formula & symmetry & system & theory & remark & result \\
\hline
MgZnO2 & Pmc21 & Br at the O position (BrO), at the allowed chemical potentials that minimize its formation energy & ML-r2SCAN with HSE06 band edges & further charges may be stable & defect formation energy with EF halfway between the VBM and CBM 0.32 eV \\
lanthanum orthochromite & Pm-3m & - & ML-r2SCAN+U & without LO-TO splitting & maximum zone-center phonon frequency (no LO-TO splitting) 650 cm-1 \\
melt-quenched amorphous As17Sb50Te33 & - & - & ML-r2SCAN with HSE06's shift & a learned potential made the glass; this method failed a lab check & predicted Tauc band gap 0.37 eV \\
monolayer h-BN on a Ti(10-11) electrode & - & - & ML-r2SCAN+rVV10 with HSE06 band edges & this method failed a lab check & electron injection barrier 1.94 eV \\
Na2Al2Ga2SeS5 & I4/mmm & - & ML-r²SCAN & - & Tr(κL)/3 of the isotopically pure material at 300 K (BTE, r2SCAN functional) 2.35 W/(m·K) \\
Cu2CdTiS4 & I-4 & - & ML-r²SCAN & without LO-TO splitting & maximum zone-center phonon frequency (no LO-TO splitting) 401 cm-1 \\
melt-quenched amorphous Ge38S51Te11 & - & - & ML-r2SCAN+rVV10 & a learned potential made the glass & Young's modulus E 22.5 GPa \\
ZrPd5Ga & P4/mmm & - & ML-r²SCAN & - & unscreened plasma frequency 3.97 eV \\
MgS0.375Se0.625/InAs on InAs(001) & - & - & ML-HSE06+SOC & this method failed a lab check & CBM of InAs relative to MgS0.375Se0.625 -1.36 eV \\
melt-quenched amorphous Al6Ge31Sb16Se47 & - & - & ML-r2SCAN+D3 & a learned potential made the glass & E_form -0.18 eV/atom \\
NiCu5Al6 & Cmmm & - & ML-r²SCAN & - & intrinsic resistivity at 300 K 8.4 uOhm cm \\
a-B0.8Hf0.2O1.6/4H-SiC interface & - & - & ML-r2SCAN with hybrid band edges & a learned potential made the glass; this method failed a lab check & ΔEc (B0.8Hf0.2O1.6 relative to 4H-SiC) 2.55 eV \\
monolayer PtTe2 on Cu3Au(111) & - & - & ML-r2SCAN+rVV10 & - & Wad (unrelaxed) 1.16 J m⁻² \\
Na3Sr3Bi2Sb & P-62m & - & ML-r²SCAN & - & average electron effective mass 0.135 m₀ \\
CdHg4Te2Mo2W4Se12 & C2/m & - & ML-r2SCAN+rVV10, without spin-orbit coupling, averaged at 300 K, over all directions & - & avg. mh* 0.89 m₀ \\
melt-quenched amorphous Ag30S44Si26 & - & - & ML-r2SCAN+rVV10 & a learned potential made the glass & material density 4.33 g/cm^3 \\